Estimates, from a fitted model

ML-estimated maximum zone-centre phonon frequency [meV]
Al12Se is 41.6
CuSm2S4 is 42.2
K2Pr3 is 17.1
AgPbClO is 59.3
Sr0.1Pb0.9Se is 8.53
aluminum iodate is 109
C2/m Rb2Cd2PtCl8 is 39.2
KNa3B4O8 is 190
CuHg3Se4 is 23.7
Ag2TeCl6 is 37.3
Al4.7Ga0.3C3N is 108
Ba2NaClO6 (P21/c, monoclinic) is 106
KNdO2 is 53.2
Se3N2Cl is 128
Na7NbAs4 (Pmn21, orthorhombic) is 38.0
MgCa2TeO6 is 95.0
Cs4TiSnCl12 is 44.5
Tb3OPSe2 is 52.8
Nd6Ni3Pd5O22 is 78.1
Ag5Ge is 20.5
Hg0.92Cd0.08Se is 22.7
Al0.9Cu0.1 is 42.3
Cs4Ce2Pd5O15 is 81.8
Ca2Zn7N6 is 66.8